Surrogate-model predictions

ML-r2SCAN+rVV10 gives cubic yttrium dihydride (110)/cubic cuprous oxide (110) (remark: this method failed a lab check: work of separation) a work of separation (WoS) of 2.78 J/m^2.